Rough figures, taken from calculations and perturbed at random.

Property: electron barrier; system: P63/mmc Ru(0001) on F-43m CdS(111)A (remark: this method failed a lab check: a barrier's change between two metals on one substrate); approximate r2SCAN+rVV10 with HSE06 band edges value: 0.25 eV.
Within approximate r²SCAN, the partition energy (inside In0.5Al0.5As less inside InP) for substitutional Te on the As or P site at the In0.5Al0.5As/InP(001) heterointerface (1.43×10¹⁴ per cm²) comes to about 0.07 eV.
Using approximate HSE06 + SOC, we find that the electron barrier from the first layer into the second for In0.125Al0.875As/Al0.4375Ga0.5625As on GaAs(001) is 0.19 eV.
The table lists the approximate HSE06 binding energy (positive if they attract) (Fermi level at the valence band's top) for the (Pt_Si–Si_i) defect complex in c-silicon (remark: Pt_Si–Si_i(+1) has rearranged away from the named sites) as about 1.99 eV.
For diffusion of interstitial Ti in bixbyite yttrium oxide (2+ charge state, unpaired electrons: 2), the approximate r²SCAN migration barrier (in all three dimensions) is 1.65 eV.
With approximate HSE06, the migration barrier (in all three dimensions) for diffusion of interstitial In in 3C-silicon carbide (3+ charge state) is about 3.99 eV.
Going by approximate r²SCAN, the lowest energy found relative to the nearest pair (charge +2, 4.71 Å apart) for the (P_Ge–P_Ge) defect complex in germanium-I should be -0.37 eV.
With approximate HSE06, the binding energy (positive if they attract) (between neutral defects) for the (Cl_O–v_O) defect complex in monoclinic zirconia (#14) is about 0.16 eV.
With exchange and correlation described by approximate HSE06, the segregation energy (from the interior of In0.5Ga0.5As) for substitutional Fe on the Ga or In site at the In0.5Ga0.5As/InP(001) heterointerface (1.43×10¹⁴ per cm²) is about -0.11 eV.
With exchange and correlation described by approximate HSE06 + SOC, the hole barrier from the first layer into the second for GaSb0.1875As0.8125/In0.125Al0.25Ga0.625As0.8125Sb0.1875, strained to AlP0.5625Sb0.4375 (001) is 0.0 eV.
For an interstitial copper atom at the interface of In0.5Al0.5As grown on (001)-oriented InP (0.72×10¹⁴ per cm²), approximate r²SCAN gives the segregation energy (from the interior of InP) as about -0.03 eV.
[approximate r2SCAN (VASP, relaxed)] The segregation energy from the bulk for In in a void of the film (site 2, with 1 Mo and 7 Si as neighbours) at a contact of amorphous Mo0.33Si0.67 on Si, sample 3 is -0.9 eV.
